Estimates, from a fitted model

For each compound: ML-estimated Vickers hardness [GPa]; ML-estimated bulk modulus [GPa]; ML-estimated enthalpy of formation from the elements [eV per atom]; ML-estimated volume per atom [Å³ per atom]
monoclinic AgIn2CsSe4 (P21/c) = 1.2, 22, -0.77, 31.5
WBi2Ga2Ta2O14 = 6.5, 130, -2.26, 12.51
Sb2Mo3 = 6.3, 140, -0.06, 18.63
Tl0.96Cs0.04Cl = 0.15, 22, -1.10, 30.1
Mn3B = 13, 180, -0.26, 9.98
MoZn2 = 4.7, 150, -0.06, 14.52
LaSiRh3 = 4.7, 140, -0.85, 16.78
Ti0.86Cr0.14N = 22, 290, -1.65, 9.48
Sc2Ge3N6 = 16, 170, -0.89, 12.12
LiPrEuS3 = 2.5, 52, -2.20, 22.8
LaTa6 = 3.9, 130, 0.07, 20.5
GaCu2 = 3.9, 120, -0.10, 12.87
YRh3 = 2.9, 160, -0.52, 16.57
Ni0.45Pd0.6Se = 1.8, 100, -0.37, 17.18
P21/c KEu9O14 = 7.6, 130, -3.32, 15.09
In0.922Si0.104Ni0.6818Pt0.2922 = 6.6, 130, -0.37, 17.33
Ta0.2V0.8C = 32, 300, -0.59, 9.64
Pd0.978Ru0.0252Co0.0008Pt0.006Ni0.006As = 5.1, 120, -0.40, 16.69
Ca0.931Mg1.6488In0.4122Al0.008 = 2.5, 34, -0.25, 27.7
V5SiC2 = 13, 220, -0.62, 11.15
Co0.01Fe0.99P = 7.9, 190, -0.54, 11.72
FeAuSe = 1.5, 60, -0.18, 18.45
Zr2N3 = 20, 220, -1.70, 10.98
NbPt2C3 = 11, 230, -0.03, 11.89